Machine-learning estimates (not calculations):

When β-Al0.25In0.5Ga1.25O3/β-AlGaO3 on β-Al1.5In0.5O3(010) is calculated with an ML model of a dielectric-dependent hybrid with spin–orbit coupling (remark: this method failed a lab check), the Ec(second layer) - Ec(first layer) is 1.41 eV. When the junction between KTa0.25Sb0.75O3 and YAl0.5Sc0.5O3 grown on BaTiO3(001) is calculated with an ML model of a dielectric-dependent hybrid with spin–orbit coupling (remark: this method failed a lab check), the Ec(second layer) - Ec(first layer) is 3.95 eV. When the junction between LaAl0.25In0.75O3 and LaAl0.25Sc0.75O3 grown on KTa0.5Nb0.5O3(001) is calculated with an ML model of a dielectric-dependent hybrid with spin–orbit coupling (remark: this method failed a lab check), the Ec(second layer) - Ec(first layer) is 0.76 eV. When the junction between β-Al0.25In0.25Ga1.5O3 and β-AlGaO3 grown on β-Al0.25In0.25Ga1.5O3(−201) is calculated with an ML model of a dielectric-dependent hybrid with spin–orbit coupling (remark: this method failed a lab check), the Ec(second layer) - Ec(first layer) is 0.66 eV. When the junction between PbHf0.5Sn0.5O3 and LaScO3 grown on BiLuO3(001) is calculated with an ML model of a dielectric-dependent hybrid with spin–orbit coupling (remark: this method failed a lab check), the Ec(second layer) - Ec(first layer) is 2.06 eV. We ran an ML model of a dielectric-dependent hybrid with spin–orbit coupling on the junction between Sr0.5Pb0.5SnO3 and PbZr0.5Ti0.5O3 grown on PrScO3(001) (remark: this method failed a lab check) and found that its Ec(second layer) - Ec(first layer) is 0.22 eV. When BaHf0.5Ti0.5O3/LaLuO3 on Sr0.5Ca0.5Hf0.25Sn0.75O3(001) is calculated with an ML model of a dielectric-dependent hybrid with spin–orbit coupling (remark: this method failed a lab check), the Ec(second layer) - Ec(first layer) is 2.89 eV. We ran an ML model of a dielectric-dependent hybrid with spin–orbit coupling on PbHfO3/AgNbO3 on LaYO3(001) (remark: this method failed a lab check) and found that its Ec(second layer) - Ec(first layer) is -1.16 eV. When the junction between β-(In0.125Ga0.875)2O3 and β-Al1.25In0.5Ga0.25O3 grown on β-Al0.5Ga1.5O3(010) is calculated with an ML model of a dielectric-dependent hybrid with spin–orbit coupling (remark: this method failed a lab check), the Ec(second layer) - Ec(first layer) is 0.63 eV. When BaZrO3/Ba0.5Ca0.5Zr0.25Hf0.75O3 on SrTiO3(001) is calculated with an ML model of a dielectric-dependent hybrid with spin–orbit coupling (remark: this method failed a lab check), the Ec(second layer) - Ec(first layer) is 0.59 eV. We ran an ML model of a dielectric-dependent hybrid with spin–orbit coupling on β-Ga2O3/β-Al0.25Ga1.75O3 on β-AlGaO3(−201) (remark: this method failed a lab check) and found that its Ec(second layer) - Ec(first layer) is 0.19 eV. When the junction between K0.5Na0.5Ta0.75Nb0.25O3 and KNbO3 grown on AgTaO3(001) is calculated with an ML model of a dielectric-dependent hybrid with spin–orbit coupling (remark: this method failed a lab check), the Ec(second layer) - Ec(first layer) is -0.61 eV. We ran an ML model of a dielectric-dependent hybrid with spin–orbit coupling on the junction between β-(In0.25Ga0.75)2O3 and β-(Al0.375Ga0.625)2O3 grown on β-Al1.25In0.25Ga0.5O3(−201) (remark: this method failed a lab check) and found that its Ec(second layer) - Ec(first layer) is 0.82 eV. When the junction between β-Al0.5In0.25Ga1.25O3 and β-(Al0.625Ga0.375)2O3 grown on β-Ga2O3(−201) is calculated with an ML model of a dielectric-dependent hybrid with spin–orbit coupling (remark: this method failed a lab check), the Ec(second layer) - Ec(first layer) is 0.74 eV. When the junction between LaInO3 and PbTi0.5Ge0.5O3 grown on SrZrO3(001) is calculated with an ML model of a dielectric-dependent hybrid with spin–orbit coupling (remark: this method failed a lab check), the Ec(second layer) - Ec(first layer) is -1.12 eV. We ran an ML model of a dielectric-dependent hybrid with spin–orbit coupling on the junction between AgSbO3 and BiGaO3 grown on PbHfO3(001) (remark: this method failed a lab check) and found that its Ec(second layer) - Ec(first layer) is 2.06 eV. When the junction between KTa0.25Nb0.75O3 and LaAl0.75Sc0.25O3 grown on SrTiO3(001) is calculated with an ML model of a dielectric-dependent hybrid with spin–orbit coupling (remark: this method failed a lab check), the Ec(second layer) - Ec(first layer) is 3.07 eV. We ran an ML model of a dielectric-dependent hybrid with spin–orbit coupling on the junction between BaHf0.75Ti0.25O3 and Na0.5Ag0.5SbO3 grown on BiScO3(001) (remark: this method failed a lab check) and found that its Ec(second layer) - Ec(first layer) is -2.33 eV. We ran an ML model of a dielectric-dependent hybrid with spin–orbit coupling on the junction between SrZr0.75Hf0.25O3 and YSc0.5In0.5O3 grown on SrZrO3(001) (remark: this method failed a lab check) and found that its Ec(second layer) - Ec(first layer) is 0.60 eV. We ran an ML model of a dielectric-dependent hybrid with spin–orbit coupling on the junction between KSbO3 and La0.5Bi0.5Ga0.25Sc0.75O3 grown on Ba0.5Pb0.5HfO3(001) (remark: this method failed a lab check) and found that its Ec(second layer) - Ec(first layer) is 3.39 eV. We ran an ML model of a dielectric-dependent hybrid with spin–orbit coupling on the junction between LaSc0.75Y0.25O3 and La0.5Y0.5ScO3 grown on LaSc0.5In0.5O3(001) (remark: this method failed a lab check) and found that its Ec(second layer) - Ec(first layer) is -0.15 eV. We ran an ML model of a dielectric-dependent hybrid with spin–orbit coupling on the junction between BiGaO3 and KNbO3 grown on Ba0.5Ca0.5SnO3(001) (remark: this method failed a lab check) and found that its Ec(second layer) - Ec(first layer) is -0.71 eV. When the junction between β-Al1.25In0.25Ga0.5O3 and β-Al1.5In0.25Ga0.25O3 grown on β-Al0.5Ga1.5O3(001) is calculated with an ML model of a dielectric-dependent hybrid with spin–orbit coupling (remark: this method failed a lab check), the Ec(second layer) - Ec(first layer) is 0.22 eV. We ran an ML model of a dielectric-dependent hybrid with spin–orbit coupling on the junction between PbGeO3 and KTaO3 grown on Na0.5Ag0.5Ta0.5Nb0.5O3(001) (remark: this method failed a lab check) and found that its Ec(second layer) - Ec(first layer) is 1.91 eV. When β-AlIn0.25Ga0.75O3/β-Al1.5In0.25Ga0.25O3 on β-Al1.25Ga0.75O3(001) is calculated with an ML model of a dielectric-dependent hybrid with spin–orbit coupling (remark: this method failed a lab check), the Ec(second layer) - Ec(first layer) is 0.37 eV. We ran an ML model of a dielectric-dependent hybrid with spin–orbit coupling on the junction between KTa0.5Nb0.5O3 and PbSn0.25Ti0.75O3 grown on NdGaO3(001) (remark: this method failed a lab check) and found that its Ec(second layer) - Ec(first layer) is 0.27 eV. We ran an ML model of a dielectric-dependent hybrid with spin–orbit coupling on the junction between β-Al1.25In0.5Ga0.25O3 and β-Al0.25In0.5Ga1.25O3 grown on β-Ga2O3(001) (remark: this method failed a lab check) and found that its Ec(second layer) - Ec(first layer) is -0.62 eV. We ran an ML model of a dielectric-dependent hybrid with spin–orbit coupling on the junction between BaZrO3 and Y0.5Bi0.5Sc0.75Lu0.25O3 grown on Y0.5Bi0.5Sc0.75Lu0.25O3(001) (remark: this method failed a lab check) and found that its Ec(second layer) - Ec(first layer) is 0.29 eV. We ran an ML model of a dielectric-dependent hybrid with spin–orbit coupling on the junction between KTaO3 and CaZr0.75Ti0.25O3 grown on BaZr0.75Sn0.25O3(001) (remark: this method failed a lab check) and found that its Ec(second layer) - Ec(first layer) is 0.78 eV. When the junction between β-Al0.25In0.25Ga1.5O3 and β-(Al0.75Ga0.25)2O3 grown on β-Ga2O3(001) is calculated with an ML model of a dielectric-dependent hybrid with spin–orbit coupling (remark: this method failed a lab check), the Ec(second layer) - Ec(first layer) is 1.25 eV. We ran an ML model of a dielectric-dependent hybrid with spin–orbit coupling on the junction between LaScO3 and BaSnO3 grown on SrTiO3(001) (remark: this method failed a lab check) and found that its Ec(second layer) - Ec(first layer) is -3.27 eV. We ran an ML model of a dielectric-dependent hybrid with spin–orbit coupling on the junction between LaGa0.25In0.75O3 and PbTi0.25Ge0.75O3 grown on KNbO3(001) (remark: this method failed a lab check) and found that its Ec(second layer) - Ec(first layer) is -1.64 eV.